As$_9$FePo$_2$Sc$_3$W$_3$ in R-3m
functional: ML-r²SCAN+rVV10
states at Fermi level: 0.289 per eV per atom

Al$_4$MnPt$_2$ in R-3m
functional: ML-DFT (r2SCAN)
states at Fermi level: 0.245 per eV per atom

Ca$_5$RhSe$_4$ in P4/mmm
functional: ML-DFT (r2SCAN)
states at Fermi level: 0.201 per eV per atom

B$_2$FeMg$_2$Zn$_5$ in P4/mbm
functional: ML-r²SCAN+rVV10
states at Fermi level: 0.278 per eV per atom

La$_3$Y in Fm-3m
functional: ML-r²SCAN+rVV10
states at Fermi level: 1.42 per eV per atom

CoCu$_4$Pt$_3$ in P4/mmm
functional: ML-DFT (r2SCAN)
states at Fermi level: 0.501 per eV per atom

La$_5$OP$_4$ in I4
functional: ML-r²SCAN+rVV10
states at Fermi level: 0.247 per eV per atom

CrRh$_2$Ru$_2$ in R-3m
functional: ML-DFT (r2SCAN)
states at Fermi level: 0.85 per eV per atom

CNZr$_2$ in R-3m
functional: ML-OFR2
states at Fermi level: 0.248 per eV per atom

Al$_2$Pt$_9$Zr in P4/mmm
functional: ML-DFT (r2SCAN)
states at Fermi level: 0.541 per eV per atom

Bi$_2$Sb in C2/m
functional: ML-r²SCAN+rVV10
states at Fermi level: 0.170 per eV per atom

BaPt$_3$Sn in Imma
functional: ML-DFT (r2SCAN)
states at Fermi level: 0.344 per eV per atom